Machine-learning estimates, not calculations

formula; theory; remark; work of separation (WoS) [J/m2]
CoSn₂(110)/TiSi₂(001) (Cmcm); surrogate r²SCAN+rVV10; -; 2.04
PdCu₃(111)/LuMg(100); surrogate r²SCAN+rVV10; -; 3.4
Mg(0001)/ZnO₂H₂(010); surrogate r²SCAN+rVV10; this method failed a lab check: work of separation; 1.33
CoSi₂(110)/NdTe(100); surrogate r²SCAN+rVV10; -; 1.79
SrSn(010)/PtTe(0001); surrogate r²SCAN+rVV10; -; 1.02
Fm-3m CdF2(111) on Cmcm AgCuS(001); surrogate r²SCAN+rVV10; -; 0.84
Nb(100)/Y₅Ge₃(101̄0); surrogate r²SCAN+rVV10; -; 2.93
Fm-3m Ir2P(110) on Fm-3m Tl2PtCl6(110); surrogate r²SCAN+rVV10; this method failed a lab check: work of separation; 0.74
Zr₃AlN(010)/Mg₃Sb₂(101̄1); surrogate r²SCAN+rVV10; this method failed a lab check: work of separation; 2.18
Pd(100)/KPrS₂(0001); surrogate r²SCAN+rVV10; this method failed a lab check: work of separation; 0.56
I4/mcm Ir3Si(110) on R-3m Sb(0001); surrogate r²SCAN+rVV10; -; 2.65
P63/mmc Ru(0001) on P-3m1 SiTe2(0001); surrogate r²SCAN+rVV10; -; 2.74
I41/a CaMoO4(001) on Pnma TcP3(100); surrogate r²SCAN+rVV10; -; 0.42
LaZn₅(0001)/Te₂O₅(001); surrogate r²SCAN+rVV10; this method failed a lab check: work of separation; 1.36
Sr₃Ti₂O₇(001)/SnSe₂(0001); surrogate r²SCAN+rVV10; -; 0.42
Sr₃P₂O₈(0001)/Ta₂O₅(100); surrogate r²SCAN+rVV10; -; 0.91
Fm-3m NdSe(100) on Im-3m Na(111); surrogate r²SCAN+rVV10; -; 0.51
Ba₂PdF₆(100)/NdSe₂(100); surrogate r²SCAN+rVV10; -; 1.26
FeSe₂(101)/RuP₂(101); surrogate r²SCAN+rVV10; -; 1.93
Os(0001)/BP(110); surrogate r²SCAN+rVV10; this method failed a lab check: work of separation; 3.18
Pnma SrHfO3(010) on Pnma LaAsTe(001); surrogate r²SCAN+rVV10; -; 1.43
InI(010)/AlN(101̄0); surrogate r²SCAN+rVV10; -; 0.95
bcc W(110)/Zr₃AlN(021); surrogate r²SCAN+rVV10; -; 4.88
Ru₂Si(001)/SmSF(001); surrogate r²SCAN+rVV10; this method failed a lab check: work of separation; 1.66